Surrogate-model predictions

Task: estimate the estimated r2SCAN+rVV10 result for CaCl₂ (110) (Pnnm) on InGaAs₂ (100) (P4̄m2) [zincblende (110)].
Answer: work of separation 0.33 J/m²

Task: estimate the estimated r2SCAN+rVV10 result for KI (100) (Fm3̄m) on Na₃OCl (100) (Pm3̄m).
Answer: work of separation 0.29 J/m²

Task: estimate the estimated r2SCAN+rVV10 result for Ba₂HfS₄ (001) (I4/mmm) on ZnAl₂Se₄ (100) (I4̄).
Answer: work of separation 0.2 J/m²

Q: What does estimated r2SCAN+rVV10 give for Fm-3m Ir(111) on P63/mmc ZrNi3(10-11)?
A: The work of separation is 4.84 J/m².

Q: What does estimated r2SCAN+rVV10 give for Pm-3m Ba3SnO(110) on Pnma ZrPtGe(100)?
A: The work of separation is 1.96 J/m².

Q: What does estimated r2SCAN+rVV10 give for WO₃ (001) (P4/nmm) on Ta₂O₅ (110) (C2/c)?
A: The work of separation is 0.3 J/m².

Q: What does estimated r2SCAN+rVV10 give for TbAs (100) (Fm3̄m) on Ba₂ZrO₄ (001) (I4/mmm) (remark: this method failed a lab check: work of separation)?
A: The work of separation is 1.09 J/m².

Task: estimate the estimated r2SCAN+rVV10 result for C2/m CoGe(100) on P3121 AlAsO4(01-12) (remark: this method failed a lab check: work of separation).
Answer: work of separation 1.34 J/m²

Task: estimate the estimated r2SCAN+rVV10 result for WSi₂ (101) (I4/mmm) on ZnGa₂O₄ (100) (Fd3̄m) (remark: this method failed a lab check: work of separation).
Answer: work of separation 2.41 J/m²

Q: What does estimated r2SCAN+rVV10 give for LaSn₃ (111) (Pm3̄m) on Bi₂Te₃ (0001) (R3̄m) (remark: this method failed a lab check: work of separation)?
A: The work of separation is 0.51 J/m².

Task: estimate the estimated r2SCAN+rVV10 result for P-6m2 NbN(10-11) on Cmcm CaTi2O4(021).
Answer: work of separation 3.66 J/m²

Q: What does estimated r2SCAN+rVV10 give for P6/mmm HfB2(10-11) on P4/mmm CoPt(100)?
A: The work of separation is 4.21 J/m².

Q: What does estimated r2SCAN+rVV10 give for Pt₂Si₃ (0001) (P6₃/mmc) on TeO₂ (110) (P4₁2₁2) (remark: this method failed a lab check: work of separation)?
A: The work of separation is 2.01 J/m².

Task: estimate the estimated r2SCAN+rVV10 result for RuAl (110) (Pm3̄m) on Li (100) (Im3̄m).
Answer: work of separation 2.19 J/m²

Q: What does estimated r2SCAN+rVV10 give for Cd (101̄1) (P6₃/mmc) on Rh (100) (Fm3̄m)?
A: The work of separation is 3.53 J/m².

Task: estimate the estimated r2SCAN+rVV10 result for R-3m PdCoO2(0001) on Im-3m Na(110).
Answer: work of separation 3.54 J/m²